Machine-learning estimates, not calculations

* Fm-3m LaTe(100) on Pn-3m SiC2N4(110): ML-predicted r²SCAN+rVV10 (remark: this method failed a lab check: work of separation) work of separation 0.68 J/m2
* tetragonal SrNb4O6(001) with a tetragonal Ni3P(110) overlayer: ML-predicted r²SCAN+rVV10 work of separation 1.5 J/m2